These calculated values have been blurred a little, so none is exact.

What does approximate r²SCAN give for the upper bound on the migration barrier (in all three dimensions) of Ar interstitial migration in corundum aluminum(III) oxide (q = 0) (remark: The lowest form's or the saddle's largest moves, in the smaller cell and then in HSE06, add up to over 0.8 Å, so HSE06's value is less sure)? about 2.6 eV.
What does approximate r²SCAN give for the upper bound on the migration barrier (in all three dimensions) of diffusion of the S_{N}-Vac_{N} complex in aluminium nitride (q = +2) (remark: The guest and the vacancy have formal charges of one sign, so they may repel, and be kept together only by the definition)? 4.40 eV.
Here the upper bound on the migration barrier (within the (1 -1 0) plane) for diffusion of the Hf_{Ge}-Vac_{Ge} complex in rutile germanium(IV) oxide (q = -4) is given by approximate r²SCAN as about 3.4 eV.
Evaluating the upper bound on the migration barrier (in all three dimensions) for C interstitial migration in ordered ferroelectric hafnium zirconate (q = +4) with approximate r²SCAN gives about 2.33 eV.
Result for Zr migration by the interstitial mechanism in Al2O3 (C2/m, θ-phase, charge +2), approximate r²SCAN level, upper bound on the migration barrier (within the (1 0 0) plane): 2.83 eV.
When Sn migration by the vacancy mechanism in HfO2 (Pca21, polar orthorhombic, on Hf's site, paired with a vacancy of Hf, charge -4) (remark: The r2SCAN search in the smaller supercell gave a path whose top lies 0.5 eV above this path's highest saddle in that same cell; The r2SCAN search in 96 sites also met a path whose top is at only about 2.2 eV) is treated with approximate r²SCAN, the upper bound on the migration barrier (in all three dimensions) is about 3.83 eV.
The short answer is that the approximate r²SCAN upper bound on the migration barrier (in all three dimensions) for P migration by the interstitial mechanism in HfZrO4 (Pc, ordered ferroelectric, charge +5) (remark: r2SCAN's barrier changed by -0.33 eV from the smaller supercell to the larger, so it may not be converged in the cell's size) is 3.36 eV.
Modelling Ni migration by the interstitial mechanism in LaAlO3 (R-3c, rhombohedral, charge +2) (remark: At the highest saddle the closed shell isn't the lowest electronic state; If the spin changes on the way, to 2 unpaired electrons, the barrier in r2SCAN could be as low as 2.36 eV; If the spin changes on the way, to 2 unpaired electrons, the barrier in HSE06 could be as low as 2.08 eV) with approximate r²SCAN, one finds that the upper bound on the migration barrier (in all three dimensions) is 3.5 eV.
For B migration by the interstitial mechanism in YF3 (Pnma, orthorhombic, charge +3), approximate r²SCAN gives the upper bound on the migration barrier (in all three dimensions) as about 1.80 eV.
Result for Ge interstitial migration in corundum aluminum(III) oxide (q = 0), approximate r²SCAN level, upper bound on the migration barrier (in all three dimensions): 2.57 eV.
With the approximate r²SCAN functional, the upper bound on the migration barrier (in all three dimensions) for Fe migration by the interstitial mechanism in La2O3 (P-3m1, hexagonal, charge +3, unpaired electrons: 5) (remark: The lowest form's or the saddle's largest moves, in the smaller cell and then in HSE06, add up to over 0.8 Å, so HSE06's value is less sure) works out to about 2.0 eV.
According to approximate r²SCAN, the upper bound on the migration barrier (in all three dimensions) for Ni interstitial migration in aluminium nitride (q = +2, unpaired electrons: 2) equals about 2.77 eV.
The upper bound on the migration barrier (in all three dimensions) that approximate r²SCAN assigns to Si interstitial migration in wurtzite beryllium monoxide (q = +4) (remark: In r2SCAN another form that isn't compact lies up to 0.5 eV below the one that the barrier counts from) is about 2.79 eV.
For Ge interstitial migration in zinc monoxide (q = +2) (remark: In r2SCAN a form with the displaced host atom further from the guest, or the host further rearranged, lies up to 0.3 eV below the lowest compact form), approximate r²SCAN gives the upper bound on the migration barrier (in all three dimensions) as 0.80 eV.
The approximate r²SCAN upper bound on the migration barrier (in all three dimensions) for Pt interstitial migration in ordered ferroelectric hafnium zirconate (q = 0) is 1.76 eV.
Approximate r²SCAN | Co interstitial migration in β-gallium sesquioxide (q = +3) (remark: r2SCAN's barrier changed by -0.31 eV from the smaller supercell to the larger, so it may not be converged in the cell's size; At the highest saddle the closed shell isn't the lowest electronic state; If the spin changes on the way, to 4 unpaired electrons, the barrier in r2SCAN in the smaller cell could be as low as 1.05 eV; In r2SCAN, in the smaller cell, this record's own spin lies at only 0.96 eV at the highest saddle of the path with 4 unpaired electrons; If the spin changes on the way, to 2 unpaired electrons, the barrier in r2SCAN could be as low as 0.83 eV; If the spin changes on the way, to 2 unpaired electrons, the barrier in HSE06 could be as low as 0.78 eV; In r2SCAN, in the smaller cell, this record's own spin lies at only 0.80 eV at the highest saddle of the path with 2 unpaired electrons) | upper bound on the migration barrier (within the (1 0 0) plane) | about 3.37 eV
